Properties predicted by machine learning for materials that may not exist (not simulated directly)

When Li6AsS5I (Pm) is calculated with ML-r²SCAN, the hole effective mass m_p* is 1.52 mₑ.
When Ba6TmMg8Ni2Sn2 (Cmm2) is calculated with ML-r²SCAN, the plasma frequency is 2.02 eV.
We ran an ML model of a dielectric-dependent hybrid with spin–orbit coupling on PbZr0.5Sn0.5O3/Ba0.5Pb0.5SnO3 on Ba0.5Ca0.5Zr0.75Ti0.25O3(001) (remark: this method failed a lab check) and found that its E_v(PbZr0.5Sn0.5O3) - E_v(Ba0.5Pb0.5SnO3) is 0.71 eV.
When ZnSc2ZrN4 (P2/m, No. 10) is calculated with ML-r²SCAN, the formation energy is -1.58 eV/atom.